About these data: all values are estimated by a machine-learned model of the named method and are neither calculated nor measured. Some random noise has been added.

Estimated r2SCAN segregation energy (minimum dopant energy over interface sites minus its energy within the semiconductor) for niobium at an interstitial site at the CaGe (CrB type)/Si(110) interface (remark: an idealized interface): about -1.3 eV.
Estimated r2SCAN+rVV10 predicts the relaxed film-substrate work of separation for the Cu(111)-on-Ti2N(111) interface carrying chlorine at a dose of 1.2e15 cm^-2 (remark: this method has passed no lab check, and failed one on pairs that react) to be 1.8 J/m2.
Result for the Re(0001)/NbN(001) stack with oxygen impurities at 5.2e14 cm⁻² between the layers (remark: this method has passed no lab check, and failed one on pairs that react), estimated r2SCAN+rVV10 level, work of separation (relaxed, with the impurity staying on whichever surface gives the lower energy): 1.9 J/m2.
Estimated r2SCAN predicts the segregation energy (final minus initial energy as the dopant leaves the semiconductor interior for the best interface site) for a single tellurium atom replacing Si at the boundary between Si(111) and a film of Mo3Si (remark: an idealized interface) to be -1.5 eV.
The E_bind (neutral pair from neutral constituents, > 0 is attractive) for the La–Ag complex (La_Ge–Ag_i) in Ge, according to estimated HSE06, is 2.09 eV.
Next is a defect pair of Re substituting for W and P substituting for Se (Re_W–P_Se) in 2H-WSe2 (#194), where estimated HSE06 puts the complex binding energy (neutral defects, positive if bound) at 0.75 eV.
